Properties predicted by machine learning for possibly hypothetical materials (not calculations)

We ran ML-r2SCAN+rVV10 on a-Lu0.58Te0.42O1.71 (remark: a learned potential made the glass) and found that its density is 7.34 g/cm³.

We ran ML-r2SCAN+rVV10 on a-Ag0.05Sb0.3S0.65 (remark: a learned potential made the glass) and found that its density is 3.95 g/cm³.

We ran ML-r2SCAN+rVV10 on a-Hf0.23Ge0.25Te0.25Se0.27 (remark: a learned potential made the glass) and found that its density is 6.98 g/cm³.

We ran ML-r2SCAN+rVV10 on a-Y0.69Si0.31O1.66 (remark: a learned potential made the glass) and found that its density is 4.47 g/cm³.

We ran ML-r2SCAN+rVV10 on a-Ca0.69Mg0.18In0.13O1.06 (remark: a learned potential made the glass) and found that its density is 3.52 g/cm³.

When amorphous Al93Zn7 oxide is calculated with ML-r2SCAN+rVV10 (remark: a learned potential made the glass), the density is 3.30 g/cm³.

When Ca0.78Ti0.13Zr0.09 metallic glass is calculated with ML-r2SCAN (remark: a learned potential made the glass), the density is 2.05 g/cm³.

When a-Hf0.62Nb0.21Sr0.17O1.94 is calculated with ML-r2SCAN+rVV10 (remark: a learned potential made the glass), the density is 7.44 g/cm³.

We ran ML-r2SCAN+rVV10 on a-Si0.14Se0.86 (remark: a learned potential made the glass) and found that its density is 3.85 g/cm³.

We ran ML-r2SCAN on Fe0.47Co0.39Ba0.14 metallic glass (remark: a learned potential made the glass) and found that its density is 6.81 g/cm³.

We ran ML-r2SCAN+rVV10 on a-Hf0.52Sn0.24Si0.24O2 (remark: a learned potential made the glass) and found that its density is 6.94 g/cm³.

We ran ML-r2SCAN+rVV10 on amorphous aluminum magnesium oxynitride (Mg/(Al+Mg) = 0.25, N/(N+O) = 0.05) (remark: a learned potential made the glass) and found that its density is 3.05 g/cm³.